Surrogate-model predictions for real and hypothetical materials

When PtSb(10-11) [P63/mmc]/Sr2PdO3(001) [Immm] is calculated with ML-r2SCAN+rVV10 with HSE06 band edges (remark: this method failed a lab check), the electron barrier is 0.64 eV.
When ThRh3(110) [Pm-3m]/SrGa2Te4(010) [Cccm] is calculated with ML-r2SCAN+rVV10 with HSE06 band edges (remark: this method failed a lab check), the electron barrier is -0.12 eV.
When BaPd(010) [Cmcm]/NaNO3(10-14) [R-3c], coincidence cell 2 is calculated with ML-r2SCAN+rVV10 with HSE06 band edges (remark: this method failed a lab check), the electron barrier is 0.40 eV.
When FePt(100) [P4/mmm]/Y2O3(110) [Ia-3] is calculated with ML-r2SCAN+rVV10 with HSE06 band edges (remark: this method failed a lab check), the electron barrier is 1.66 eV.
We ran ML-r2SCAN+rVV10 with HSE06 band edges on CoAl(100) [Pm-3m]/B(01-12) [R-3m] (remark: this method failed a lab check) and found that its electron barrier is 1.26 eV.
We ran ML-r2SCAN+rVV10 with HSE06 band edges on K(110) [Im-3m]/SrTiO3(100) [Pm-3m] (remark: this method failed a lab check) and found that its electron barrier is 0.10 eV.
We ran ML-r2SCAN+rVV10 with HSE06 band edges on P42/mnm TaO2(110) on P4mm BaTiO3(100) (remark: this method failed a lab check) and found that its electron barrier is 0.09 eV.
We ran ML-r2SCAN+rVV10 with HSE06 band edges on TaIr3(111) [Pm-3m]/SrTiO3(100) [Pm-3m] (remark: this method failed a lab check) and found that its electron barrier is 0.39 eV.
When NbSe2(0001) [P63/mmc]/AlInAs2(100) [P-4m2] [zincblende (110)] is calculated with ML-r2SCAN+rVV10 with HSE06 band edges (remark: this method failed a lab check), the electron barrier is 0.94 eV.
We ran ML-r2SCAN+rVV10 with HSE06 band edges on CuSe2(010) [Pnnm]/TlI(001) [Cmcm] (remark: this method failed a lab check) and found that its electron barrier is 1.68 eV.
When Fm-3m TiN(100) on P-3m1 Ag2BaS2(0001) is calculated with ML-r2SCAN+rVV10 with HSE06 band edges (remark: this method failed a lab check), the electron barrier is -0.03 eV.
We ran ML-r2SCAN+rVV10 with HSE06 band edges on MoO2(10-1) [P21/c]/GaSb(111)A [F-43m] (remark: this method failed a lab check) and found that its electron barrier is 0.71 eV.
We ran ML-r2SCAN+rVV10 with HSE06 band edges on Fe(110) [Im-3m]/ZnAl2Te4(100) [I-4] (remark: this method failed a lab check) and found that its electron barrier is 1.57 eV.
When Ti3InN(100) [Pm-3m]/ZrO2(110) [P21/c] is calculated with ML-r2SCAN+rVV10 with HSE06 band edges (remark: this method failed a lab check), the electron barrier is 0.96 eV.
We ran ML-r2SCAN+rVV10 with HSE06 band edges on I4/mcm Ni2B(211) on Fm-3m NaCl(100), fit 3 (remark: this method failed a lab check) and found that its electron barrier is 2.90 eV.
When Al(100) [Fm-3m]/SnS2(0001) [P-3m1] is calculated with ML-r2SCAN+rVV10 with HSE06 band edges (remark: this method failed a lab check), the electron barrier is 0.69 eV.